Estimated by a model fitted to DFT

| Compound | Symmetry | Case | Method | Migration barrier [eV] |
|---|---|---|---|---|
| zinc-blende CdTe | F-43m | N_i migration, q = -1 | estimated HSE06 | 1.04 |
| fluorite-type NiSi2 | Fm-3m | tin–vacancy pair moving on the silicon sublattice | ML-estimated r2SCAN | 2.08 |
| LiTaO3 | R3c | Co migration by the interstitial mechanism, rhombohedral, charge +3 | ML-r2SCAN | 2.45 |
| hcp Ru | P63/mmc | barium–vacancy pair moving on the ruthenium sublattice | ML-predicted r2SCAN | 2.74 |
| tetragonal SnO | P4/nmm | Mg_i migration, q = +2 | ML-estimated HSE06 | 0.63 |
| 3C-SiC | F-43m | In_i migration, q = +3 | estimated r2SCAN | 3.3 |
| rutile SnO2 | P42/mnm | Hf_i migration, q = +3 | surrogate r2SCAN | 1.34 |
| tetragonal ZrO2 | P42/nmc | Ag_i migration, q = +2 | ML-estimated r2SCAN | 1.91 |
| GaN | P63mc | Ta migration by the vacancy mechanism, wurtzite, on Ga's site, paired with a vacancy of Ga, charge -3 | ML-r2SCAN | 2.54 |
| β-Ga2O3 | C2/m | P_i migration, q = -1 | ML-predicted r2SCAN | 1 |
| tetragonal SrTiO3 | I4/mcm | Ni_i migration, q = +3 | surrogate r2SCAN | 2 |
| β-Si3N4 | P63/m | O_i migration, q = +2 | ML-predicted r2SCAN | 1.2 |
| zinc-blende GaAs | F-43m | O_i migration, q = 0 | surrogate r2SCAN | 1.91 |
| rock-salt MgO | Fm-3m | tellurium–vacancy pair moving on the oxygen sublattice, q = +2 | ML-estimated HSE06 | 3.37 |
| wurtzite AlN | P63mc | iodine–vacancy pair moving on the nitrogen sublattice, q = +3 | ML-estimated r2SCAN | 4.58 |
| zinc-blende ZnTe | F-43m | As_i migration, q = +1 | surrogate r2SCAN | 0.46 |